## ZrTiBaBiOx glass (Zr:Ti:Ba:Bi = 65:13:11:11)
ML-r²SCAN+rVV10 results
remark: a learned potential made the glass
dens.: 5.6 g/cm³

## amorphous As25Ge19Se56
ML-r²SCAN+rVV10 results
remark: a learned potential made the glass
dens.: 4.3 g/cm³

## amorphous In71Ga16Sn13 oxide
ML-r²SCAN+rVV10 results
remark: a learned potential made the glass
dens.: 6.6 g/cm³

## amorphous Nb51Zr49 oxide
ML-r²SCAN+rVV10 results
remark: a learned potential made the glass
dens.: 5.0 g/cm³

## amorphous Fe66Co19Sn11C4
ML-r²SCAN results
remark: a learned potential made the glass
dens.: 7.9 g/cm³

## HfNaAlOx glass (Hf:Na:Al = 54:25:21)
ML-r²SCAN+rVV10 results
remark: a learned potential made the glass
dens.: 6.9 g/cm³

## Ge–Sb–Se glass (30 at.% Ge, 22 at.% Sb and 48 at.% Se)
ML-r²SCAN+rVV10 results
remark: a learned potential made the glass
dens.: 5.0 g/cm³

## HfYLaBaOx glass (Hf:Y:La:Ba = 58:19:17:6)
ML-r²SCAN+rVV10 results
remark: a learned potential made the glass
dens.: 7.7 g/cm³

## Ge–Se–S glass (8 at.% Ge, 88 at.% Se and 4 at.% S)
ML-r²SCAN+rVV10 results
remark: a learned potential made the glass
dens.: 4.1 g/cm³

## PInOx glass (P:In = 69:31)
ML-r²SCAN+rVV10 results
remark: a learned potential made the glass
dens.: 3.6 g/cm³

## Ge–Sb–Se glass (16 at.% Ge, 53 at.% Sb and 31 at.% Se)
ML-r²SCAN+rVV10 results
remark: a learned potential made the glass
dens.: 5.6 g/cm³

## Sn–Ge–Te–S glass (20 at.% Sn, 25 at.% Ge, 48 at.% Te and 7 at.% S)
ML-r²SCAN+rVV10 results
remark: a learned potential made the glass
dens.: 5.6 g/cm³

## Si-B-O-N glass (cation ratio Si:B = 77:23, N/(N+O) = 0.48)
ML-r²SCAN+rVV10 results
remark: a learned potential made the glass
dens.: 2.5 g/cm³

## Ge–As–Se–S glass (16 at.% Ge, 26 at.% As, 22 at.% Se and 36 at.% S)
ML-r²SCAN+rVV10 results
remark: a learned potential made the glass
dens.: 3.5 g/cm³

## SiAlTiOx glass (Si:Al:Ti = 75:21:4)
ML-r²SCAN+rVV10 results
remark: a learned potential made the glass
dens.: 2.4 g/cm³

## La-B-Hf-O-N glass (cation ratio La:B:Hf = 78:15:7, N/(N+O) = 0.14)
ML-r²SCAN+rVV10 results
remark: a learned potential made the glass
dens.: 6.2 g/cm³

## ZrLuOx glass (Zr:Lu = 87:13)
ML-r²SCAN+rVV10 results
remark: a learned potential made the glass
dens.: 6.0 g/cm³

## amorphous Al76N24 oxide
ML-r²SCAN+rVV10 results
remark: a learned potential made the glass
dens.: 3.4 g/cm³

## amorphous Si51Al25P24 oxide
ML-r²SCAN+rVV10 results
remark: a learned potential made the glass
dens.: 2.3 g/cm³

## W–Sb–Te glass (7 at.% W, 46 at.% Sb and 47 at.% Te)
ML-r²SCAN+rVV10 results
remark: a learned potential made the glass
dens.: 6.1 g/cm³

## SiSrOx glass (Si:Sr = 69:31)
ML-r²SCAN+rVV10 results
remark: a learned potential made the glass
dens.: 3.1 g/cm³

## Zn–Au–Sb–Se glass (35 at.% Zn, 12 at.% Au, 27 at.% Sb and 26 at.% Se)
ML-r²SCAN+rVV10 results
remark: a learned potential made the glass
dens.: 6.7 g/cm³

## amorphous Sn71In16Si8Ga5 oxide
ML-r²SCAN+rVV10 results
remark: a learned potential made the glass
dens.: 6.3 g/cm³

## amorphous Sn71Si16Au9In4 oxide
ML-r²SCAN+rVV10 results
remark: a learned potential made the glass
dens.: 6.1 g/cm³